Estimated by a model fitted to DFT

| Formula | System | Theory | Result |
|---|---|---|---|
| tetragonal rutile O2Sn | B_Sn–H_i center | ML-estimated HSE06 hybrid DFT | pair binding energy for B_Sn[+1] + H_i[+1] → (B_Sn–H_i)[+2] (> 0 is attractive) 0.61 eV |
| tetragonal GeO2 | Sn_Ge–V_O center | estimated HSE06 hybrid DFT | pair binding energy for EF at midgap (> 0 is attractive) -0.05 eV |
| monoclinic O2Zr | Ge_Zr–Ni_i center | surrogate HSE06 hybrid DFT | pair binding energy for neutral defects (> 0 is attractive) 0.96 eV |
| beta-N4Si3 | Hf_Si–V_Si center | ML-HSE06 hybrid DFT | pair binding energy for Hf_Si[0] + V_Si[-3] → (Hf_Si–V_Si)[-3] (> 0 is attractive) 1.29 eV |